formula, symmetry, method, atomisation energy per atom [eV atom⁻¹]
La3Ge11, #71, ML-r2SCAN, 4.28
SrZr8, #139, ML-r2SCAN, 5.05
Bi3AsSe6, C2221, ML-r²SCAN+rVV10, 2.97
Si2RuSe6, #12, ML-r²SCAN+rVV10, 4.02
CaY5Au6, Immm, ML-r2SCAN, 4.51
ZnSiP2, #122, ML-r2SCAN, 3.64
Sc2CoMn3, P-3m1, ML-r2SCAN, 3.89
Pd2RhO4, #12, ML-r2SCAN, 4.24